Neural-network predictions for materials that may not exist (not first-principles results).

Au1 O2 Rb5 Te1 in No. 113, point defect v<sub>O</sub> (q = 0), under oxygen-rich conditions by ML-r²SCAN → formation energy E<sub>f</sub> 3.44 eV
Ag7 Al5 Cu2 La1 Mg1 Rh1 in No. 44, point defect v<sub>Al</sub> (q = 0), under aluminum-rich conditions by ML-r²SCAN → formation energy E<sub>f</sub> 1.67 eV
Ba1 Ca1 Mn1 S3 in No. 62, point defect v<sub>S</sub> (q = 0), under sulfur-rich conditions by ML-r2SCAN+rVV10 → formation energy E<sub>f</sub> 4.33 eV
Co1 O6 Sr2 Ta1 in No. 12, point defect v<sub>O</sub> (q = 0), under oxygen-rich conditions by ML-r²SCAN → formation energy E<sub>f</sub> 4.28 eV
Ga2 Pd2 Y1 in No. 164, point defect v<sub>Y</sub> (q = 0), under yttrium-rich conditions by ML-r²SCAN → formation energy E<sub>f</sub> 3.43 eV
FeTiN2 in I41/amd, neutral N vacancy, N-rich by ML-r²SCAN → formation energy E<sub>f</sub> 1.07 eV
Bi2 Ga2 Li2 O9 in No. 60, point defect v<sub>O</sub> (q = 0), under oxygen-rich conditions by ML-r2SCAN+U → formation energy E<sub>f</sub> 0.97 eV
Ag1 Cu1 Ge1 S4 Zn1 in No. 121, point defect v<sub>Zn</sub> (q = 0), under zinc-rich conditions by ML-r²SCAN → formation energy E<sub>f</sub> 2.43 eV